ML estimates (not first-principles results):

We ran ML-r2SCAN meta-GGA on Er5Si3 on SiGe(110) and found that its interfacial energy per unit area (γ_int) is 0.26 J/m². When the ZrNi2Ga/InAlP2(001) contact is calculated with ML-r2SCAN meta-GGA, the interfacial energy per unit area (γ_int) is -0.07 J/m². We ran ML-r2SCAN meta-GGA on Au2Pb on c-BN(110) and found that its interfacial energy per unit area (γ_int) is 3.41 J/m². When the WN/BeTe(110) contact is calculated with ML-r2SCAN meta-GGA, the interfacial energy per unit area (γ_int) is -0.93 J/m². When the HfSn/β-Ga2O3(001) contact is calculated with ML-r2SCAN meta-GGA, the interfacial energy per unit area (γ_int) is -2.53 J/m². We ran ML-r2SCAN meta-GGA on the Ni3Sn4/ZnO(10-10) contact and found that its interfacial energy per unit area (γ_int) is 1.12 J/m². When Pd on 4H-SiC(0001) is calculated with ML-r2SCAN meta-GGA, the interfacial energy per unit area (γ_int) is -0.74 J/m². We ran ML-r2SCAN meta-GGA on the PtGe2/ZnTe(110) contact and found that its interfacial energy per unit area (γ_int) is 0.84 J/m². When the ScAl3/BeTe(001) contact is calculated with ML-r2SCAN meta-GGA, the interfacial energy per unit area (γ_int) is 0.47 J/m². We ran ML-r2SCAN meta-GGA on the HfGe2/3C-SiC(001) contact and found that its interfacial energy per unit area (γ_int) is 1.85 J/m². We ran ML-r2SCAN meta-GGA on MgIn on Ge(001) and found that its interfacial energy per unit area (γ_int) is 0.51 J/m². We ran ML-r2SCAN meta-GGA on Ta3Sn on InAlP2(001) and found that its interfacial energy per unit area (γ_int) is 0.37 J/m². We ran ML-r2SCAN meta-GGA on the GdSi/4H-SiC(000-1) contact and found that its interfacial energy per unit area (γ_int) is 1.93 J/m². When the WNi4/Si(111) contact is calculated with ML-r2SCAN meta-GGA, the interfacial energy per unit area (γ_int) is -0.75 J/m². We ran ML-r2SCAN meta-GGA on the Hf2Si/AlGaN2(0001) contact and found that its interfacial energy per unit area (γ_int) is -0.63 J/m². When the ZrIr2/4H-SiC(000-1) contact is calculated with ML-r2SCAN meta-GGA, the interfacial energy per unit area (γ_int) is 1.20 J/m².